Estimates for ideal, clean interfaces

Within ML-predicted r2SCAN+rVV10, I4/mcm CoSn2(100) on Pnnm RuAs2(001) (remark: this method failed a lab check: work of separation) is found to have an ideal work of separation of 1.99 J/m².
orthorhombic Hf3AlN(001) with a hexagonal AuSn(10-11) overlayer was studied in ML-predicted r2SCAN+rVV10, where its ideal work of separation equals 2.65 J/m².
Within ML-predicted r2SCAN+rVV10, P-421c Pd4Se(100) on Fm-3m Ni(111) is found to have an ideal work of separation of 3.45 J/m².
Within ML-predicted r2SCAN+rVV10, monoclinic BaBiO3(010) with a cubic RuAl(100) overlayer (remark: this method failed a lab check: work of separation) is found to have an ideal work of separation of 2.89 J/m².